formula	theory	remark	elastic modulus [GPa]
glassy Ge₃Te₂₃Se₇₄ (at.%)	ML-r²SCAN+rVV10	a learned potential made the glass	13.9
glassy (SnO₂)₀.₅₆(WO₃)₀.₂₇(HfO₂)₀.₁₁(ZnO)₀.₀₆	ML-r²SCAN+rVV10	a learned potential made the glass	95
glassy (Nb₂O₅)₀.₇₅(Ga₂O₃)₀.₁₇(La₂O₃)₀.₀₈	ML-r²SCAN+rVV10	a learned potential made the glass	70
glassy Sb₁₉Te₂₀Se₄₃S₁₈ (at.%)	ML-r²SCAN+rVV10	a learned potential made the glass	17.8
glassy Fe₄₇Ge₅₃ (at.%, density 2.582 g/cm³)	ML-r²SCAN+rVV10	a learned potential made the glass	132
amorphous Ti69Al31 oxide	ML-r²SCAN+rVV10	a learned potential made the glass	136
glassy (Ta₂O₅)₀.₅₆(Al₂O₃)₀.₄₄	ML-r²SCAN+rVV10	a learned potential made the glass	105
glassy (In₂O₃)₀.₃₀₇(SiO₂)₀.₄₀₅(WO₃)₀.₂₈₈	ML-r²SCAN+rVV10	a learned potential made the glass	71
glassy Si₆₈N₂₇O₅ (at.%, density 2.595 g/cm³)	ML-r²SCAN+rVV10	a learned potential made the glass	152
glassy Hf₄₃Sb₂₃Se₃₄ (at.%)	ML-r²SCAN+rVV10	a learned potential made the glass	65
glassy Si₀.₅₃Ca₀.₃₃Y₀.₁₄O₀.₅₁N₀.₇₃	ML-r²SCAN+rVV10	a learned potential made the glass	121
non-crystalline Zr₅₃W₃₉Al₈ (at.%)	ML-r²SCAN	a learned potential made the glass; the modulus is about 15% above a fully relaxed glass's	102
amorphous Te76Ta24 oxide	ML-r²SCAN+rVV10	a learned potential made the glass	55
glassy Si₀.₈₇Al₀.₀₇Ca₀.₀₆O₀.₇₃N₀.₇₉	ML-r²SCAN+rVV10	a learned potential made the glass	159
amorphous Hf49Ba27Al24 oxide	ML-r²SCAN+rVV10	a learned potential made the glass	90
amorphous Hf54Al34Sr12 oxide	ML-r²SCAN+rVV10	a learned potential made the glass	131